Predictions of a model fitted to DFT for materials that may not exist (not simulated directly):

germanium monotelluride (GeTe) (Fmm2, #42); ML-r2SCAN+rVV10 shifted to the HSE06 gap; n(0): 5.2
RbZrF5 (Cmce, #64); ML-r2SCAN shifted to the HSE06 gap; n(0): 1.51
Zn3NF3 (Pm-3m, #221); ML-r2SCAN shifted to the HSE06 gap; n(0): 1.8
CuC5OH3I4 (Fddd); ML-r2SCAN+rVV10 shifted to the HSE06 gap; n(0): 2.1
C6H4N2S2 (P2_1/c, #14); ML-r2SCAN+rVV10 shifted to the HSE06 gap; n(0): 2.0
Li2CrO5 (C2/c, #15); ML-r2SCAN shifted to the HSE06 gap; n(0): 2.0
NaLaSeO (C2); ML-r2SCAN+rVV10 shifted to the HSE06 gap; n(0): 2.2
C6H12CaO12Se2 (P-1, #2); ML-r2SCAN+rVV10 shifted to the HSE06 gap; n(0): 1.7
ScBiO3 (P4_2/nmc, #137); ML-r2SCAN shifted to the HSE06 gap; n(0): 2.3
CdMn3Sn4O12 (R3m, #160); ML-r2SCAN+U shifted to the HSE06 gap; n(0): 2.0
Cs2Mg2TlInF12 (P312, #149); ML-r2SCAN shifted to the HSE06 gap; n(0): 1.44
ordered K0.5Li0.5AlMo2O8 (C2/c, #15); ML-r2SCAN shifted to the HSE06 gap; n(0): 1.9
Na3GaCr2As6 (P-1, #2); ML-r2SCAN shifted to the HSE06 gap; n(0): 3.7
trigonal lithium hexafluorozirconate; ML-r2SCAN shifted to the HSE06 gap; n(0): 1.49
Cd4Ac6O12Se (I-43m, #217); ML-r2SCAN shifted to the HSE06 gap; n(0): 2.0
Tl3PbMg2F9 (P-3m1, #164); ML-r2SCAN shifted to the HSE06 gap; n(0): 1.8
BaCaTcF7 (P2_1/c, #14); ML-r2SCAN+U shifted to the HSE06 gap; n(0): 1.57
ordered BaI1.5Br0.5 (C2/m, #12); ML-r2SCAN+rVV10 shifted to the HSE06 gap; n(0): 1.8
calcium orthogermanate (Ca2GeO4) (I4/mmm, #139); ML-r2SCAN shifted to the HSE06 gap; n(0): 1.9
BaPdTe (P6_3/mmc, #194); ML-r2SCAN+rVV10 shifted to the HSE06 gap; n(0): 3.1
Ti(SeO3)2 (Pm); ML-r2SCAN shifted to the HSE06 gap; n(0): 2.0
B2Sb2SeS7 (Cc); ML-r2SCAN+rVV10 shifted to the HSE06 gap; n(0): 2.8
LaZnAs3Se7 (P2_1/m, #11); ML-r2SCAN+rVV10 shifted to the HSE06 gap; n(0): 3.3
Rb2AgRhF6 (C2/m, #12); ML-r2SCAN shifted to the HSE06 gap; n(0): 1.6